Estimated by a model fitted to DFT

| compound | functional | remark | interface separation energy [J/m²] |
|---|---|---|---|
| barium magnesium fluoride (010) with a barium oxide (100) overlayer | ML-predicted r2SCAN+rVV10 | - | 0.42 |
| rubidium auride oxide (100) with a chromium tetraboride (101) overlayer | ML-predicted r2SCAN+rVV10 | this method failed a lab check: work of separation | 1.08 |
| Pnma IrGe(001) on I4/mmm TiAl3(001) | ML-predicted r2SCAN+rVV10 | - | 3.43 |
| BaMg$_2$As$_2$(10$\bar{1}$1) with a barium sulfide (100) overlayer | ML-predicted r2SCAN+rVV10 | - | 0.77 |
| Nb$_5$Ge$_3$(110) with a niobium arsenide (001) overlayer | ML-predicted r2SCAN+rVV10 | - | 4.48 |
| ZrRu(110) with an Ir$_3$Si(110) overlayer | ML-predicted r2SCAN+rVV10 | - | 5.62 |
| P63/mcm Zr5Si3(0001) on R-3m TlErS2(0001) | ML-predicted r2SCAN+rVV10 | this method failed a lab check: work of separation | 1.59 |
| silver indium telluride (110) with a rhodium(110) overlayer | ML-predicted r2SCAN+rVV10 | this method failed a lab check: work of separation | 2.49 |
| I4/mcm CuAl2(101) on Fd-3m ZnAl2O4(110) | ML-predicted r2SCAN+rVV10 | this method failed a lab check: work of separation | 1.48 |
| thorium silicate (110) with a zinc oxide (10$\bar{1}$0) overlayer | ML-predicted r2SCAN+rVV10 | - | 1.18 |
| silicon(110) with a TaMoN(001) overlayer | ML-predicted r2SCAN+rVV10 | this method failed a lab check: work of separation | 1.6 |
| Pbcn V2C(010) on P-31m Li2ZrF6(10-10) | ML-predicted r2SCAN+rVV10 | this method failed a lab check: work of separation | 1.34 |